Crystal  Method  Remark  Ideal work of separation (W_sep) [J/m^2]
In2O3(01−12) (corundum type) with a TiAl(101) overlayer  ML-r²SCAN+rVV10  this method failed a lab check  3.13
delafossite-type PtCoO2(11−20) with a Sn(100) overlayer  ML-r²SCAN+rVV10  this method failed a lab check  1.75
TiSi2(001) (C49 type) with a Hf(0001) overlayer  ML-r²SCAN+rVV10  this method failed a lab check  4.01
MnP-type NiGe(210) with a Ti(0001) overlayer  ML-r²SCAN+rVV10  this method failed a lab check  3.81
Mn5Si3-type Ti5Si3(10−10) with an In(101) overlayer  ML-r²SCAN+rVV10  this method failed a lab check  1.97
zabuyelite-type Li2CO3(001) with a Cu(001) overlayer  ML-r²SCAN+rVV10  this method failed a lab check  0.42
WSi-terminated W5Si3-type W5Si3(110) with a Fe(110) overlayer  ML-r²SCAN+rVV10  this method failed a lab check  4.70
Co2Si-type Ni2Si(101) with a Pd(111) overlayer  ML-r²SCAN+rVV10  this method failed a lab check  3.97
CuAu(101) on YOF(0001) (rhombohedral oxyfluoride structure)  ML-r²SCAN+rVV10  this method failed a lab check  0.46
Ag(001) on MgB-ended MgB2(10−14) (aluminium diboride structure)  ML-r²SCAN+rVV10  this method failed a lab check  1.88
orthorhombic perovskite-type CaSnO3(001) with an Ir(001) overlayer  ML-r²SCAN+rVV10  this method failed a lab check  2.29
Co2Si-type Ni2Si(210) with a Sb(0001) overlayer  ML-r²SCAN+rVV10  this method failed a lab check  1.30